Crystal  Symmetry  Functional  CBM effective mass [m0]
HfP₂O₆  P4₂/m, tetragonal  ML-r²SCAN  1.62
Cs₂NaRhF₆ (cesium sodium rhodium fluoride)  Fm3̄m, cubic  ML-r²SCAN  2.8
Fe₂Bi₂Sb₂O₁₁  Pm, monoclinic  ML-r²SCAN+U  3.1
LiSrMoF₆ (lithium strontium molybdenum fluoride)  P312, trigonal  ML-r²SCAN+U  0.68
C₁₂H₈HgN₂Pt₄S  P4̄2₁m, tetragonal  ML-r²SCAN+rVV10  0.90
Re₆Ag₃IO₂₆  P4/m, tetragonal  ML-r²SCAN+rVV10  5.1
NH4(C2HO4)(C2H2O4)·2H2O  P-1  ML-r²SCAN+rVV10  6.4
YGG  P2₁/c, monoclinic  ML-r²SCAN+U  0.38